Estimates, from a fitted model

Columns: ML-estimated band gap [electron volts]; ML-estimated mean atomic volume [Å³ per atom]; ML-estimated elastic modulus E [GPa]; ML-estimated thermal conductivity [W m⁻¹ K⁻¹]; ML-estimated modulus of compression [GPa]
GeSb$_{0.8}$Pt$_{0.2}$ | 0.38, 23.6, 100, 2.53, 77
Sc(InS$_{2}$)$_{3}$ | 1.56, 22.0, 71, 1.52, 74
CaMgBiF | 1.07, 22.6, 65, 2.28, 49.2
Li$_{0.06}$Co$_{0.94}$Sb$_{3}$ | 0.24, 23.1, 140, 6.2, 93
K$_{2}$In$_{2}$OSe$_{6}$ | 2.05, 28.7, 26, 0.71, 20.2
SnCu$_{2}$MgSeO$_{3}$ | 1.29, 14.20, 90, 2.16, 92
C$_{0.8}$B$_{0.2}$ | 2.82, 6.87, 631, 179, 302
Nd$_{6}$FeMo$_{6}$S$_{28}$ | 1.38, 22.2, 62, 1.47, 55
Ag$_{0.5}$K$_{0.5}$TaTe$_{3}$ | 0.27, 29.8, 37, 0.55, 31.8
TePbSe2O8 | 3.61, 14.87, 52, 1.13, 40.8
LiBiSe$_{2}$ | 0.21, 24.1, 52, 0.81, 40.4
LiF$_{0.92}$Cl$_{0.08}$ | 11.07, 9.25, 100, 5.7, 62
Bi1.75Nd0.25S2O | 0.89, 22.0, 75, 1.07, 66
Bi$_{9}$Se$_{0.06}$S$_{5.94}$O$_{7.5}$ | 1.29, 19.24, 79, 1.11, 67
NaBa2GaS4 | 3.47, 25.9, 54, 1.25, 41.6
NaHf$_{2}$Cr$_{5}$S$_{12}$ | 1.05, 19.15, 90, 2.01, 70